# Estimates from a network trained on simulations for materials that may not exist (not first-principles results)

Calculations on rhombohedral CoCuSeS (R3m) with ML-r²SCAN yield a resistivity–mean free path product (ρλ) of 27.8 ×10⁻¹⁶ Ω m².

Calculations on orthorhombic Al2Zn3Mn3 (Pmmm) with ML-r²SCAN yield a resistivity–mean free path product (ρλ) of 16.0 ×10⁻¹⁶ Ω m².